Learned estimates of DFT results for known or invented materials (not first-principles results):

[ML-r2SCAN+rVV10] P6_3/mmc Ti2AlC (0001) on top of Pnma Ca2Ge (001): interface dipole potential step ΔV = 2.38 eV
[ML-r2SCAN+rVV10] Fm-3m NaF (100) on top of I4/mmm BaO2 (001): interface dipole potential step ΔV = -0.45 eV
[ML-r2SCAN+rVV10] P4/nmm ZrS (001) on top of Fm-3m ThO2 (110): interface dipole potential step ΔV = 1.18 eV
[ML-r2SCAN+rVV10] P2_1/c SrNb2O6 (010) on top of R-3 La4Ti3O12 (0001): interface dipole potential step ΔV = 1.31 eV
[ML-r2SCAN+rVV10] P4/mmm FePt (001) on top of P4_2/m La2Pd2O5 (110): interface dipole potential step ΔV = 1.85 eV
[ML-r2SCAN+rVV10] P4_2/mnm MgF2 (101) on top of Fm-3m HgF2 (100): interface dipole potential step ΔV = 0.18 eV
[ML-r2SCAN+rVV10] P-1 HfZrO4 (101) [baddeleyite (-101)] on top of I-42d AgGaTe2 (101): interface dipole potential step ΔV = -0.62 eV
[ML-r2SCAN+rVV10] P3_121 BiPO4 (10-10) on top of P4mm BaTiO3 (100): interface dipole potential step ΔV = 0.69 eV
[ML-r2SCAN+rVV10] F-43m GaN(110) on Fm-3m K2PtCl6(110): interface dipole potential step ΔV = 0.21 eV
[ML-r2SCAN+rVV10] R-3 ZnTiO3(0001) on Imma Zn2SnO4(001) [spinel (100)]: interface dipole potential step ΔV = -0.03 eV
[ML-r2SCAN+rVV10] Pbcn BiVO4(010) on R-3c LaAlO3(10-14): interface dipole potential step ΔV = 0.37 eV
[ML-r2SCAN+rVV10] Pnma SrTa2O6 (100) on top of F-43m InP (100), coincidence cell 2: interface dipole potential step ΔV = -1.12 eV